These calculated values have been blurred a little, so none is exact

formula & case & method & remark & result \\
\hline
monoclinic ZrO2 & F_O substitutional defect in the first coordination shell of the Hf-on-Zr substitution & approximate HSE06 & - & defect-pair binding energy for F_O(0) + Hf_Zr(0) → F_O–Hf_Zr(0) -0.29 eV \\
monoclinic HfO2 & Ti in place of one Hf atom beside substitutional Al on the Hf sublattice & approximate HSE06 & the host may rearrange around Al_Hf–Ti_Hf(+1); the host may rearrange around Al_Hf(+1) & binding energy (positive if they attract) (Al_Hf(+1) + Ti_Hf(0) → Al_Hf–Ti_Hf(+1)) 0.24 eV \\
zinc-blende GaSb & vacancy left by a missing Sb atom and the Be_Ga substitutional defect on neighbouring sites & approximate HSE06 & v_Sb can rearrange into a lower defect & complex binding energy for total charge +2 0.76 eV \\
cubic BN & C atom occupying a B site paired with a C atom occupying a N site & approximate HSE06 & - & complex binding energy for total charge +1 1.38 eV \\